Calculated results with some random noise added

At the approximate HSE06 level, the C-on-O substitution as a nearest neighbour of a single Y atom replacing Hf in HfZrO4 in Pc (an ordered alloy) shows an energy gain upon C_O(+2) + Y_Hf(-1) → C_O–Y_Hf(+1) of 0.78 eV.
According to approximate HSE06, a N atom occupying an O site next to Sc at a Hf site in m-HfO2 has an energy lowering upon pairing, N_O(+2) + Sc_Hf(-1) → N_O–Sc_Hf(+1) of 0.73 eV.
At the approximate HSE06 level, the 1NN complex of Y on the Ti sublattice with Mg occupying one Ti site in anatase TiO2 (remark: the host may rearrange around Mg_Ti–Y_Ti(0)) shows a binding energy of the pair in charge state 0 of 1.04 eV.
According to approximate HSE06, B on Si's site next to a vacancy of C in 3C-SiC (remark: at or just beyond a band edge in HSE06) has a transition level above valence band (+1/0) of 1.68 eV.
According to approximate HSE06, mobile interstitial P with charge +5 in YF3 (orthorhombic) (remark: 1 of the search's elastic bands or relaxations gave no result, which could hide a lower path) has a rate-limiting migration barrier (along [0 1 0]) of 3.62 eV.
At the approximate HSE06 level, a complex of substitutional Be on the Ga site and a vacancy on the Ga sublattice at nearest-neighbour separation in β-Ga2O3 (remark: Be_Ga–v_Ga(-4) may not be converged; Be_Ga–v_Ga can rearrange into a lower defect; v_Ga can rearrange into a lower defect) shows an energy gain upon Be_Ga(-1) + v_Ga(-3) → Be_Ga–v_Ga(-4) of -1.12 eV.
According to approximate HSE06, a Sr_La substitution in rhombohedral LaAlO3 has a thermodynamic 0/-1 level above the valence band of 0.09 eV.
According to approximate HSE06, a H atom at an interstitial site beside substitutional Sn on the Ga sublattice in wurtzite GaN in P63mc has an association energy for Sn_Ga(+1) + H_i(+1) → Sn_Ga–H_i(+2) of -0.59 eV.
At the approximate HSE06 level, zinc at an indium site next to zinc substituting for indium in bixbyite In2O3 shows a binding energy (positive if they attract) (Zn_In(-1) + Zn_In(-1) → Zn_In–Zn_In(-2)) of -0.17 eV.
At the approximate HSE06 level, Al on Ga's site next to a vacancy of Ga in crystalline InGaZnO4, with Ga and Zn ordered in rows (remark: the host may rearrange around Al_Ga–v_Ga(0); Al_Ga–v_Ga can rearrange into a lower defect; the host may rearrange around v_Ga(0); v_Ga can rearrange into a lower defect) shows a binding energy (positive if they attract) (between neutral defects) of 0.16 eV.
According to approximate HSE06, a complex of Al substituting for Ti and La replacing a Sr atom in tetragonal SrTiO3 in I4/mcm (remark: sensitive to the host's soft mode; the perfect host can distort, which the reference lacks) has a charge-neutral pair binding energy of 2.72 eV.
At the approximate HSE06 level, Zn on the Al sublattice adjacent to one H atom in an interstitial position in α-Al2O3 shows a binding energy of the complex formed via Zn_Al(-1) + H_i(-1) → Zn_Al–H_i(-2) of -0.23 eV.
According to approximate HSE06, the Nb_Sn-Sb_Sn complex in rutile SnO2 in P42/mnm has a thermodynamic charge transition level (+2/+1) from the valence band of 2.72 eV.
According to approximate r2SCAN, Br in interstitial configuration carrying total charge +1 in Ge in Fd-3m (diamond-cubic) has a rate-limiting migration barrier (in all three dimensions) of 1.95 eV.
At the approximate HSE06 level, a nearest-neighbor pair of Ge at a Zr site and C on the O site in monoclinic ZrO2 shows a charge-conserving binding energy for C_O(+2) + Ge_Zr(0) → C_O–Ge_Zr(+2) of 3.15 eV.
At the approximate HSE06 level, one N atom in place of a host O atom adjacent to C occupying one O site in α-quartz SiO2 in P3221 shows a binding energy of the complex formed via C_O(0) + N_O(0) → C_O–N_O(0) of 2.68 eV.
At the approximate r2SCAN level, As interstitial, q = -1 in CaF2 (fluorite-type) shows a migration energy (within the (1 1 1) plane) of 0.04 eV.
According to approximate HSE06, P substituting for Si directly beside a vacancy on the Ge sublattice in zinc-blende SiGe (an ordered alloy) (remark: P_Si–v_Ge(-1) can rearrange into a lower defect; P_Si(+1) can rearrange into a lower defect; v_Ge(-2) can rearrange into a lower defect) has an association energy for P_Si(+1) + v_Ge(-2) → P_Si–v_Ge(-1) of 1.76 eV.
At the approximate HSE06 level, Re substituting for Mo directly beside P occupying one S site in molybdenite (MoS2) in P63/mmc (remark: the donor level of Re_Mo is probably too deep) shows a neutral complex dissociation energy of 1.55 eV.
At the approximate HSE06 level, the Al_Si-In_Si complex in diamond cubic Si in Fd-3m shows a 0/-1 transition level relative to the CBM (downward) of 1.01 eV.
According to approximate HSE06, the H interstitial paired with a single H interstitial at nearest-neighbour distance in wurtzite AlN has an energy of the 0/-2 transition below the conduction band bottom of 1.22 eV.
At the approximate HSE06 level, the Ge-on-Y substitution and the O_i defect on neighbouring sites in cubic Y2O3 (remark: Ge_Y–O_i(-1) is lower with its parts further apart) shows an energy of the -1/-3 transition above the valence band top of 3.71 eV.
At the approximate HSE06 level, a complex of F at an O site and F on the O site in α-quartz GeO2 shows a transition level above valence band (0/-2) of 5.35 eV.